- 1L-MoSSe (S side down)/HfSiS: ML-r2SCAN+rVV10 with HSE06 band edges (remark: this method failed a lab check) electron barrier 0.48 eV
- 1L-HfS2/Cu (100): ML-r2SCAN+rVV10 with HSE06 band edges (remark: this method failed a lab check) electron barrier 0.29 eV
- 1L-BiOCl/RuO2 (110): ML-r2SCAN+rVV10 with HSE06 band edges (remark: this method failed a lab check) electron barrier 0.52 eV
- 1L-Bi2Te3/Ga (010): ML-r2SCAN+rVV10 with HSE06 band edges (remark: this method failed a lab check) electron barrier -0.73 eV
- 1L-WSi2N4/1T-TaSe2: ML-r2SCAN+rVV10 with HSE06 band edges (remark: this method failed a lab check) electron barrier 2.01 eV
- monolayer MoSi2N4 on Sn(100): ML-r2SCAN+rVV10 with HSE06 band edges (remark: this method failed a lab check) electron barrier 0.44 eV
- monolayer GaTe on Cd(10-10): ML-r2SCAN+rVV10 with HSE06 band edges (remark: this method failed a lab check) electron barrier 0.53 eV
- 1L-antimonene/Cr (100): ML-r2SCAN+rVV10 with HSE06 band edges (remark: this method failed a lab check) electron barrier 1.11 eV
- monolayer arsenene on TiTe2: ML-r2SCAN+rVV10 with HSE06 band edges (remark: this method failed a lab check) electron barrier 1.31 eV
- 1L-SnSe2/Pd (111): ML-r2SCAN+rVV10 with HSE06 band edges (remark: this method failed a lab check) electron barrier 0.15 eV
- 1L-ZrSe2/Ir (110): ML-r2SCAN+rVV10 with HSE06 band edges (remark: this method failed a lab check) electron barrier 0.48 eV
- 1L-HfS2/Rh (100): ML-r2SCAN+rVV10 with HSE06 band edges (remark: this method failed a lab check) electron barrier 0.60 eV
- 1L-WSSe (Se side down)/Cu (111): ML-r2SCAN+rVV10 with HSE06 band edges (remark: this method failed a lab check) electron barrier 0.80 eV
- 1L-SnSe2/Fe (100): ML-r2SCAN+rVV10 with HSE06 band edges (remark: this method failed a lab check) electron barrier 0.29 eV
- 1L-BiOI/ZrTe2: ML-r2SCAN+rVV10 with HSE06 band edges (remark: this method failed a lab check) electron barrier 0.18 eV
- monolayer α-In2Se3 (octahedral In down) on HfTe2: ML-r2SCAN+rVV10 with HSE06 band edges (remark: this method failed a lab check) electron barrier -0.16 eV